Estimated by a model fitted to DFT

| Formula | System | Functional | Migration enthalpy [eV] |
|---|---|---|---|
| ZrO2 | interstitial Au atom [+3], tetragonal | ML-r2SCAN | 2.3 |
| 3C-SiC | Mg in interstitial configuration in charge state +2 | ML-estimated r2SCAN | 2.55 |